1. monoclinic H$_{2}$CrTcO$_{6}$ in P2$_{1}$/c: ML-r2SCAN+U shear modulus of elasticity 58 GPa
2. Ag2Al in I4/mmm: ML-DFT (PBEsol) shear modulus of elasticity 33.0 GPa
3. OsAuO in Cmcm: ML-r2SCAN+rVV10 shear modulus of elasticity 45.8 GPa
4. Th2Co3Ga in P63/mmc: ML-DFT (PBEsol) shear modulus of elasticity 43.1 GPa
5. triclinic ZnTiGe$_{3}$O$_{9}$ in P-1: ML-r2SCAN meta-GGA shear modulus of elasticity 107 GPa
6. monoclinic Sc$_{4}$CS$_{2}$ in P2$_{1}$/c: ML-r2SCAN meta-GGA shear modulus of elasticity 63 GPa
7. SrAu4Pb2 in I4/mmm: ML-r2SCAN meta-GGA shear modulus of elasticity 15.2 GPa
8. orthorhombic ErIrIn in Pnma: ML-r2SCAN meta-GGA shear modulus of elasticity 32.7 GPa
9. triclinic C$_{7}$H$_{11}$ClCuN$_{2}$O in P-1: ML-r2SCAN+rVV10 shear modulus of elasticity 6.5 GPa
10. K1 Lu1 O6 Zn4 in R-3m: ML-r2SCAN meta-GGA shear modulus of elasticity 46.3 GPa
11. cubic Mg$_{2}$Ge$_{3}$Se$_{8}$ in P2$_{1}$3: ML-r2SCAN+rVV10 shear modulus of elasticity 16.8 GPa
12. Cd1 Li1 Na1 Se2 in P2/m: ML-r2SCAN meta-GGA shear modulus of elasticity 17.2 GPa
13. monoclinic Sn$_{6}$N$_{2}$TeS$_{3}$ in C2/m: ML-r2SCAN+rVV10 shear modulus of elasticity 26.2 GPa
14. cubic Zr$_{2}$Ti in Fd-3m: ML-r2SCAN meta-GGA shear modulus of elasticity 37.2 GPa
15. monoclinic La$_{3}$Y$_{3}$Te$_{6}$As$_{2}$ in C2/m: ML-r2SCAN+rVV10 shear modulus of elasticity 25.3 GPa
16. Mg2CoRh in Fm-3m: ML-r2SCAN meta-GGA shear modulus of elasticity 53 GPa
17. monoclinic BaZr$_{2}$O$_{2}$N$_{2}$ in P2$_{1}$/c: ML-r2SCAN meta-GGA shear modulus of elasticity 56 GPa
18. rhombohedral Na$_{4}$SrSb$_{2}$ in R-3m: ML-r2SCAN+rVV10 shear modulus of elasticity 17.9 GPa
19. CaYH4 in P4/mmm: ML-r2SCAN meta-GGA shear modulus of elasticity 46.6 GPa
20. Cr4Ga in I4/m: ML-r2SCAN meta-GGA shear modulus of elasticity 108 GPa
21. hexagonal Mg$_{2}$AuAl in P6$_{3}$/mmc: ML-r2SCAN meta-GGA shear modulus of elasticity 47.8 GPa
22. tetragonal Ba$_{4}$Sm$_{4}$Ga$_{2}$Ni$_{2}$Mn$_{2}$Fe$_{2}$O$_{21}$ in P-4m2: ML-r2SCAN meta-GGA shear modulus of elasticity 76 GPa
23. CaNiSi$_{2}$O$_{6}$ clinopyroxene: ML-r2SCAN+U shear modulus of elasticity 72 GPa
24. monoclinic Cs$_{5}$SnBiP$_{2}$ in P2$_{1}$/c: ML-r2SCAN+rVV10 shear modulus of elasticity 7.0 GPa
25. monoclinic Pd$_{2}$CuGa$_{8}$ in C2/m: ML-r2SCAN meta-GGA shear modulus of elasticity 30.6 GPa
26. hexagonal Y$_{2}$LaBi$_{2}$S in P6$_{3}$/mmc: ML-r2SCAN meta-GGA shear modulus of elasticity 39.2 GPa
27. orthorhombic InSnAs in Imm2: ML-r2SCAN meta-GGA shear modulus of elasticity 25.9 GPa
28. rhombohedral Hf$_{4}$Zn$_{2}$PtRhO$_{13}$ in R-3m: ML-r2SCAN meta-GGA shear modulus of elasticity 72 GPa
29. Ba2Cr5Si4 in C2/m: ML-r2SCAN meta-GGA shear modulus of elasticity 36.2 GPa
30. orthorhombic Sr$_{3}$Ag$_{4}$Zn$_{4}$ in Immm: ML-r2SCAN meta-GGA shear modulus of elasticity 14.1 GPa
31. tetragonal CaPtSc$_{3}$ in I4mm: ML-r2SCAN meta-GGA shear modulus of elasticity 23.2 GPa
32. NbNiGa2 in I4mm: ML-r2SCAN meta-GGA shear modulus of elasticity 85 GPa